Estimated by a model fitted to DFT

## hexagonal Tm(0001)/tetragonal Ti₂N(111)
ML-predicted r2SCAN+rVV10 results
work per unit area to separate the interface into two free surfaces: 3.3 J/m^2

## rhombohedral Bi(0001)/orthorhombic Sr₂Nb₂O₇(010)
ML-predicted r2SCAN+rVV10 results
remark: this method failed a lab check: work of separation
work per unit area to separate the interface into two free surfaces: 0.3 J/m^2

## orthorhombic Cr₃C₂(100)/B20 PdGa(100)
ML-predicted r2SCAN+rVV10 results
work per unit area to separate the interface into two free surfaces: 3.1 J/m^2

## Pm-3m TmTl(110) on I-42d ZnSnAs2(110)
ML-predicted r2SCAN+rVV10 results
remark: this method failed a lab check: work of separation
work per unit area to separate the interface into two free surfaces: 1.6 J/m^2

## cubic TaN(100)/cubic CaS(100)
ML-predicted r2SCAN+rVV10 results
remark: this method failed a lab check: work of separation
work per unit area to separate the interface into two free surfaces: 0.8 J/m^2

## I-4 ZnGa2Se4(100) on Pnma Ba3GeO(010)
ML-predicted r2SCAN+rVV10 results
work per unit area to separate the interface into two free surfaces: 0.8 J/m^2

## Fd-3m ZnAl2S4(110) on P42/mnm MnF2(110)
ML-predicted r2SCAN+rVV10 results
work per unit area to separate the interface into two free surfaces: 0.7 J/m^2

## cubic BaS(100)/trirutile MgSb₂O₆(100)
ML-predicted r2SCAN+rVV10 results
work per unit area to separate the interface into two free surfaces: 0.9 J/m^2

## orthorhombic Cu₃Sn(001)/fcc Pt(111)
ML-predicted r2SCAN+rVV10 results
work per unit area to separate the interface into two free surfaces: 3.3 J/m^2

## D022 NbGa₃(112)/orthorhombic Sr₂Sn(100)
ML-predicted r2SCAN+rVV10 results
remark: this method failed a lab check: work of separation
work per unit area to separate the interface into two free surfaces: 1.3 J/m^2

## L12 NbRh₃(111)/cubic Mg₂Sn(111)
ML-predicted r2SCAN+rVV10 results
remark: this method failed a lab check: work of separation
work per unit area to separate the interface into two free surfaces: 2.5 J/m^2

## orthorhombic PdSi(101)/orthorhombic PdGe(101)
ML-predicted r2SCAN+rVV10 results
work per unit area to separate the interface into two free surfaces: 3.1 J/m^2

## C2/m NbAs2(20-1) on R-3c AlF3(11-20)
ML-predicted r2SCAN+rVV10 results
remark: this method failed a lab check: work of separation
work per unit area to separate the interface into two free surfaces: 0.4 J/m^2

## cubic TiC(100)/trigonal SrMg₂As₂(10-11)
ML-predicted r2SCAN+rVV10 results
remark: this method failed a lab check: work of separation
work per unit area to separate the interface into two free surfaces: 0.7 J/m^2

## tetragonal MnAl(001)/orthorhombic BiInO₃(110)
ML-predicted r2SCAN+rVV10 results
remark: this method failed a lab check: work of separation
work per unit area to separate the interface into two free surfaces: 2.3 J/m^2

## Fm-3m TiN(100) on Pm-3m LaPd3(111)
ML-predicted r2SCAN+rVV10 results
work per unit area to separate the interface into two free surfaces: 1.7 J/m^2

## rhombohedral PtTe(0001)/bcc Ta(100)
ML-predicted r2SCAN+rVV10 results
work per unit area to separate the interface into two free surfaces: 2.5 J/m^2

## Pnma CaH2(001) on P42/mnm SnO2(101)
ML-predicted r2SCAN+rVV10 results
work per unit area to separate the interface into two free surfaces: 1.5 J/m^2

## CuAu(101)/HfO₂(−111) (baddeleyite structure)
ML-predicted r2SCAN+rVV10 results
remark: this method failed a lab check: a work of adhesion's change between two substrates
reversible work per unit area to separate the interface into two free surfaces: 0.9 J/m^2

## Fd-3m CoCr2O4(100) on Pm-3m ScF3(100)
ML-predicted r2SCAN+rVV10 results
work per unit area to separate the interface into two free surfaces: 2.1 J/m^2

## rock-salt NdSb(100)/α-Ti₃SiC₂(10-12)
ML-predicted r2SCAN+rVV10 results
work per unit area to separate the interface into two free surfaces: 1.6 J/m^2

## hexagonal Ru(10-10)/tetragonal LaCuOSe(100)
ML-predicted r2SCAN+rVV10 results
remark: this method failed a lab check: work of separation
work per unit area to separate the interface into two free surfaces: 2.1 J/m^2

## hexagonal Pd₂Si(11-21)/rhombohedral La₄Ti₃O₁₂(0001)
ML-predicted r2SCAN+rVV10 results
remark: this method failed a lab check: work of separation
work per unit area to separate the interface into two free surfaces: 1.2 J/m^2

## R-3m Sb(0001) on P63/mmc CuS(0001)
ML-predicted r2SCAN+rVV10 results
work per unit area to separate the interface into two free surfaces: 0.7 J/m^2